README: all listed values are machine-learned estimates of what the stated method would give and should not be cited as calculations or measurements. Some random noise has been added.

If estimated DFT (r2SCAN) is used for Ni at an interstitial site at the interface of Ge(110) with an overlayer of Mo3Ge (remark: an idealized interface), the resulting segregation energy per dopant atom is about -1.7 eV.
The estimated DFT (r2SCAN) number for the dopant segregation energy (best interface site relative to the semiconductor interior, negative if the interface is preferred) of a single Cu interstitial at the plane of contact between amorphous Y2O3 and Si(100) (remark: an idealized interface; a learned potential made the glass) is 0.02 eV.
What does estimated DFT (r2SCAN) give for the solute segregation energy (energy with the dopant at its preferred interface site less that with it in the semiconductor) of the Li_i defect at the interface of SiGe(100) with an overlayer of amorphous Dy2O3 (remark: an idealized interface; a learned potential made the glass)? -1.6 eV.
Method: estimated DFT (r2SCAN); property: segregation energy (negative when the best interface site is more stable than a site inside the semiconductor); structure: an interstitial S atom at the buried interface of Fe-covered Ge(110) (remark: an idealized interface); value: about -3.8 eV.
[estimated DFT (r2SCAN)] The best-site segregation energy (interface minus semiconductor interior) for the LuSi/SiGe(100) interface with substitutional B on the Si site (remark: an idealized interface) is -0.5 eV.
As for one Pt atom in an interstitial position where WSi2 meets Ge(110) (remark: an idealized interface), the segregation energy (minimum dopant energy over interface sites minus its energy within the semiconductor) with estimated DFT (r2SCAN) comes out at -3.1 eV.
The value we adopt for the estimated DFT (r2SCAN) best-site segregation energy of B at an interstitial site in the interfacial region of amorphous TaYO4/Si(100) (remark: an idealized interface; a learned potential made the glass) is -2.6 eV.
Result for a single Na interstitial sitting between the VRh film and the Si(100) surface (remark: an idealized interface), estimated DFT (r2SCAN) level, solute segregation energy (energy with the dopant at its preferred interface site less that with it in the semiconductor): -1.7 eV.
Density functional theory with estimated DFT (r2SCAN) puts the energy of segregation (dopant at the optimal interface site minus dopant in the semiconductor) for a single Cr interstitial at the interface of Mo3Ge on Si(111) (remark: an idealized interface) at about -1.9 eV.
The short answer is that the estimated DFT (r2SCAN) segregation energy (dopant energy at the best interface site minus that inside the semiconductor) for YSe (relaxed from COD 1538958) on Si(100) with Te occupying one Si site at the interface (remark: an idealized interface) is -1.7 eV.
For the segregation energy per atom (most stable interface position minus a position inside the semiconductor) for the ZrAg/Ge(100) interface with the Au_i defect (remark: an idealized interface), the estimated DFT (r2SCAN) value is -3.2 eV.
Turning to TaSi2 on Ge(111) with an extra Zn atom between lattice sites at the interface (remark: an idealized interface), the estimated DFT (r2SCAN) segregation energy amounts to -2.0 eV.
When a single B atom replacing Ge located at the Ge(110)/ErAs boundary (remark: an idealized interface) is treated with estimated DFT (r2SCAN), the segregation energy (energy change on moving the dopant from inside the semiconductor to its most stable interface site) is -1.1 eV.
We consider a single B interstitial in the interfacial region of ScNi2Ga/Si(100) (remark: an idealized interface), for which the estimated DFT (r2SCAN) segregation energy per dopant atom is -3.31 eV.
